| crystal | space group | system | theory | remark | result |
|---|---|---|---|---|---|
| K4TeO5 | P-1 | (10-3) slab | ML-r2SCAN meta-GGA | - | IP 3.47 eV |
| CuSi5As2Ru3Cl13 | R-3c | - | ML-r2SCAN+rVV10 | without LO-TO splitting | highest-frequency Γ mode without LO–TO splitting 611 cm^-1 |
| MnV3Zn3Co2Os2W | R3 | - | ML-r2SCAN meta-GGA | - | modulus of rigidity 87 GPa |
| Nb2O5 (diniobium pentoxide) | Pmmn | (001) slab | ML-r2SCAN+rVV10 | - | IP 8.63 eV |
| a-(Al2O3)0.307(MgO)0.458(SiO2)0.235 | - | - | ML-HSE06 hybrid DFT | a learned potential made the glass | predicted gap with tail states 5.08 eV |
| intermetallic La2Zn12Al5 | R-3m | - | ML-r2SCAN meta-GGA | - | Drude plasma energy ħΩ_p 4.22 eV |
| Ho3TiAl2IrPb | P-62m | neutral titanium-site vacancy (V_Ti), under titanium-rich conditions | ML-r2SCAN meta-GGA | - | defect formation enthalpy ΔHf 1.80 eV |
| LiGaS2 | P63/mmc | neutral S vacancy, S-rich | ML-r2SCAN meta-GGA | - | defect formation enthalpy ΔHf 2.14 eV |
| LiCuGa2S4 (lithium copper gallium sulfide) | I-4 | - | ML-r2SCAN meta-GGA | - | electron band mass 0.272 mₑ |
| CaLaThB3N6 | P-1 | - | ML-r2SCAN+rVV10 | - | incompressibility 136 GPa |
| AlSb/Al0.625Ga0.375As0.3125Sb0.6875 heterojunction, coherently strained to (001)-oriented In0.25Al0.75Sb | - | - | ML-HSE06 + spin-orbit coupling | this method failed a lab check | electron barrier from the first layer into the second layer -0.33 eV |
| Sc3BO6 | Pnma | - | ML-r2SCAN meta-GGA | - | electron band mass 3.1 mₑ |
| InGaAsP | P21/m | (20-1) slab | ML-r2SCAN meta-GGA | - | IP 5.21 eV |
| V4Rh3Pd9 | P-6m2 | neutral Rh vacancy, Rh-rich | ML-r2SCAN meta-GGA | - | defect formation enthalpy ΔHf 1.83 eV |
| Ba2SiS4 (barium orthothiosilicate) | Pnma | silicon interstitial (Si_i) | ML-DD-RSH-CAM | further charges may be stable | (0/-) CTL above the VBM 3.06 eV |
| GaAs0.25Sb0.75/GaSb on GaAs(001) | - | - | ML-HSE06 + spin-orbit coupling | this method failed a lab check | electron barrier from the first layer into the second layer 0.00 eV |